# ML estimates for materials that may not exist (not simulated directly)

compound & symmetry & method & electronic permittivity \\
\hline
Na3YBr6 & #14 & ML-HSE06 hybrid DFT & 3.02 \\